Na<sub>3</sub>Ba<sub>2</sub>Cu<sub>2</sub> in Cmmm / ML-r2SCAN meta-GGA / predicted bandgap 0.0 eV